{"formula": "RhCuSb₂", "sg": "#164", "case": "(101̄0) facet", "xc": "an ML model of the study of adsorption in HSE06+D4 (starting from r²SCAN's structures)", "energy change on oxygen adsorption using the HSE06 hybrid functional with Grimme's D4 dispersion [eV]": 1.6}
{"formula": "PtPdZn2", "sg": "Cmcm", "case": "(010) surface", "xc": "an ML model of the study of adsorption in HSE06 (starting from r²SCAN's structures)", "energy of adsorption of CO from the Heyd–Scuseria–Ernzerhof (HSE06) functional [eV]": -0.8}
{"formula": "Th5Ru19P12", "sg": "P-62m", "case": "(10-10) surface", "xc": "an ML model of the study of adsorption in HSE06+D4 (starting from r²SCAN's structures)", "energy change on chlorine adsorption using the HSE06 hybrid functional with Grimme's D4 dispersion [eV]": -2.5}
{"formula": "Y₅RhSe₄", "sg": "#139", "case": "(103) facet", "xc": "an ML model of the study of adsorption in HSE06 (starting from r²SCAN's structures)", "energy of adsorption of OH from the Heyd–Scuseria–Ernzerhof (HSE06) functional [eV]": -1.8}
{"formula": "YAgAuSi₂", "sg": "#119", "case": "(001) facet", "xc": "ML-RPBE", "OH adsorption energy using the revised PBE functional of Hammer, Hansen and Nørskov [eV]": -1.0}
{"formula": "Na₂PtPdSn₂", "sg": "#11", "case": "(101̄) facet", "xc": "ML-RPBE", "CO adsorption energy using the revised PBE functional of Hammer, Hansen and Nørskov [eV]": -1.0}
{"formula": "MoSe5", "sg": "Cmcm", "case": "(130) surface", "xc": "ML-r²SCAN", "DFT-r2SCAN adsorption energy of atomic hydrogen [eV]": 0.4}
{"formula": "Sr₂MnSO₆", "sg": "#87", "case": "(100) facet", "xc": "an ML model of the study of adsorption in HSE06 (starting from r²SCAN's structures)", "HSE06-calculated hydrogen adsorption energy ΔE_H [eV]": 0.0}
{"formula": "Ba2V2O7", "sg": "P-1", "case": "(112) surface", "xc": "ML-RPBE", "CO adsorption energy using the revised PBE functional of Hammer, Hansen and Nørskov [eV]": -0.1}
{"formula": "MgPd₃Bi₂", "sg": "#12", "case": "(100) facet", "xc": "an ML model of the study of adsorption in HSE06 (starting from r²SCAN's structures)", "energy of adsorption of CO from the Heyd–Scuseria–Ernzerhof (HSE06) functional [eV]": -0.7}
{"formula": "Lu₈BSb₃C₃", "sg": "#119", "case": "(110) facet", "xc": "ML-RPBE", "hydrogen adsorption energy calculated with the RPBE functional [eV]": -0.9}
{"formula": "VAs₂", "sg": "#205", "case": "(100) facet", "xc": "ML-RPBE", "COOH adsorption energy using the revised PBE functional of Hammer, Hansen and Nørskov [eV]": -0.1}